Machine-learning estimates, not calculations

Q: What does ML-HSE06 give for the nearest-neighbour pair of a single O atom replacing C and a single Cr interstitial in 4H-SiC (space group P63mc)?
A: The binding energy (attraction positive) for O_C(0) + Cr_i(-1) → O_C–Cr_i(-1) is 1.71 eV.

Q: What does surrogate HSE06 give for O on Hf's site next to interstitial H in monoclinic HfO2?
A: The binding energy for all-neutral constituents is 3.54 eV.